Rough figures, taken from calculations and perturbed at random

approximate HSE06 run on InGaZnO4 (P2/m), Sn on In's site next to Zn on Ga's site, an ordered alloy finished: transition level below conduction band (+1/0) = 2.28 eV